Al15Ba21Ga28Y6Zn5 (No. 12) / ML-r²SCAN / shear modulus μ: 29.5 GPa
BaGd2S4 (P-1) / ML-r²SCAN / ε_elec from r2SCAN: 5.62
SiGe (Ge content 75%)/SiGe (Ge content 21.875%) interface, strained to InP (001) / ML-HSE06 + SOC (remark: this method failed a lab check) / valence band offset (first layer relative to the second layer): 0.29 eV
(101) AcAsOZn surface (No. 129), from the bulk band edges / ML-r²SCAN / ionization potential: 3.60 eV
S3SeZn4 (No. 160) / ML-r²SCAN and r²SCAN+rVV10 / static relative permittivity: 8.6
β-Al1.25In0.5Ga0.25O3/β-AlIn0.25Ga0.75O3 interface, strained to β-Al0.25In0.25Ga1.5O3 (001) / an ML model of a dielectric-dependent hybrid + SOC (remark: this method failed a lab check) / valence band offset (first layer relative to the second layer): -0.01 eV
HfSi2N4 (P-3m1), (0001) surface / ML-r²SCAN+rVV10 / ionization potential: 6.51 eV
AlP(110) on LiTaO3(11-20) / ML-r²SCAN+rVV10 (remark: this method failed a lab check) / work of separation W_sep: 1.69 J/m2
Ba4Mn3O26Ti9 (No. 82) / ML-r²SCAN / bulk modulus K: 129 GPa
Co2O9Sr3Te (No. 12) / ML-HSE06 / predicted band gap Eg: 2.32 eV
Ge4Hf2Sb4Y (No. 71) / ML-r²SCAN / bulk modulus K: 89 GPa
amorphous Si61Ge37Cu2 oxide / ML-r²SCAN+rVV10 (remark: a learned potential made the glass) / formation energy E_f: -2.49 eV/atom
Ti3AlN(100) on hexagonal BN(0001), fit 2 / ML-r²SCAN+rVV10 with HSE06 band edges (remark: this method failed a lab check) / n-SBH: 2.00 eV
bilayer SnF4 / ML-r²SCAN+rVV10 (remark: this method failed a lab check) / ideal work of separation: 0.472 J/m2
Ni3Ir on amorphous Al2O3 with 4.5 O/nm² between them / ML-r²SCAN (remark: a learned potential made the glass; this method failed a lab check) / EWF: 5.52 eV
BaCoGe (Pnma) / ML-PBEsol / electrical resistivity at 300 K: 154 μΩ-cm